Estimates from a network trained on simulations (not calculations):

mercury beryllium telluride HgBe7Te8 [P-42m], (001) facet / ML-r2SCAN / r²SCAN ΔE_ads(F) -0.13 eV
neodymium manganese silicide Nd3Mn4Si4 [Immm], (011) facet / an ML model of the study of adsorption in HSE06 (starting from r2SCAN's structures) / Ead of O using HSE06 -1.61 eV
hafnium copper silicide Hf2CuSi2 [P4/mbm], (201) facet / an ML model of the study of adsorption in HSE06 (starting from r2SCAN's structures) / energy of adsorption of CO from the Heyd–Scuseria–Ernzerhof (HSE06) functional -1.68 eV
scandium silver germanide ScAgGe [Pnma], (001) facet / ML-RPBE / CO adsorption energy (RPBE) -0.95 eV
TaIrZn2 [Pmmn], (021) surface / ML-RPBE / H adsorption energy (RPBE) -0.47 eV
Y3Ag2Zn2 [C2/m], (100) surface / an ML model of the study of adsorption in HSE06 (starting from r2SCAN's structures) / energy of adsorption of CO from the Heyd–Scuseria–Ernzerhof (HSE06) functional -1.90 eV
Ni-Pd-Cu compound NiPd2Cu3 [P4/mmm], (102) facet / ML-RPBE / H adsorption energy (RPBE) -0.36 eV
C12H12N2O4S2 [C2/c], (110) surface / ML-BEEF-vdW, on RPBE's structures / energy of adsorption Ead of hydrogen at the BEEF-vdW level 0.56 eV
Sc4Rh2Pt [R-3m], (0001) surface / ML-BEEF-vdW, on RPBE's structures / energy of adsorption Ead of hydrogen at the BEEF-vdW level -0.48 eV
yttrium magnesium zirconium nitride Y2MgZrN [P4/mmm], (110) facet / ML-r2SCAN / adsorption energy of OH calculated with the r²SCAN functional -2.72 eV
Hf-Ti-Tl compound Hf7Ti2Tl6 [P-3c1], (10-10) facet / an ML model of the study of adsorption in HSE06+D4 (starting from r2SCAN+rVV10's structures) / energy of adsorption of hydrogen from D4-corrected HSE06 -1.25 eV
Tl4Lu4Se3S9(0001) slab [P63mc] / an ML model of the study of adsorption in HSE06+D4 (starting from r2SCAN's structures) / energy of adsorption of hydrogen from D4-corrected HSE06 0.01 eV
Ca-Ga-Al compound Ca3Ga2Al3 [P63/mmc], (10-11) facet / ML-RPBE / H adsorption energy (RPBE) -0.36 eV
Sm6AlGe7Mo6Ru3 [Pm], (001) surface / ML-r2SCAN / r²SCAN ΔE_ads(Cl) -2.61 eV
Be2Nb4Si3Ge3 [C2/m], (131) surface / an ML model of the study of adsorption in HSE06 (starting from r2SCAN+rVV10's structures) / Ead of S using HSE06 -2.03 eV
W-Os compound WOs2 [Cmcm], (001) facet / an ML model of the study of adsorption in HSE06 (starting from r2SCAN's structures) / energy of adsorption of CO from the Heyd–Scuseria–Ernzerhof (HSE06) functional -2.21 eV